Estimated by a model fitted to DFT

Pnma Pt3Ge2(001) on P21/m HfTe3(001) by surrogate r2SCAN+rVV10 => work per unit area to separate the interface into two free surfaces 0.6 J m⁻²
orthorhombic Sr3Sn2O7(100) on top of cubic Co3O4(100) by surrogate r2SCAN+rVV10 => work per unit area to separate the interface into two free surfaces 2.06 J m⁻²
cubic ErMg(110) on top of orthorhombic K2PtS2(011) by surrogate r2SCAN+rVV10 (remark: this method failed a lab check: work of separation) => work per unit area to separate the interface into two free surfaces 0.77 J m⁻²
hexagonal Co(10-10) on top of orthorhombic Sb2Se3(101) by surrogate r2SCAN+rVV10 (remark: this method failed a lab check: work of separation) => work per unit area to separate the interface into two free surfaces 2.12 J m⁻²
hexagonal AuSn(0001) on top of cubic TbHg(111) by surrogate r2SCAN+rVV10 => work per unit area to separate the interface into two free surfaces 2.89 J m⁻²
Pnma Ir3Si4(100) on Fd-3m LuRh2(100) by surrogate r2SCAN+rVV10 => work per unit area to separate the interface into two free surfaces 4.05 J m⁻²
cubic LaTe(100) on top of hexagonal Ho(0001) by surrogate r2SCAN+rVV10 => work per unit area to separate the interface into two free surfaces 1.39 J m⁻²
tetragonal NbAs(001) on top of tetragonal Ta2B(101) by surrogate r2SCAN+rVV10 => work per unit area to separate the interface into two free surfaces 4.47 J m⁻²
tetragonal TiAl(001) on top of rhombohedral CdCl2(0001) by surrogate r2SCAN+rVV10 (remark: this method failed a lab check: work of separation) => work per unit area to separate the interface into two free surfaces 2.05 J m⁻²
Ir(111)–Mo-ended Mo3Si(001) interface by surrogate r2SCAN+rVV10 (remark: this method has passed no lab check, and failed one on pairs that react) => reversible work per unit area to separate the interface into two free surfaces 4.31 J m⁻²
Fm-3m Rh(111) on Fm-3m Co2MnGe(110) by surrogate r2SCAN+rVV10 => work per unit area to separate the interface into two free surfaces 4.67 J m⁻²
cubic CoSi(110) on top of tetragonal CuGaTe2(110) by surrogate r2SCAN+rVV10 (remark: this method failed a lab check: work of separation) => work per unit area to separate the interface into two free surfaces 1.16 J m⁻²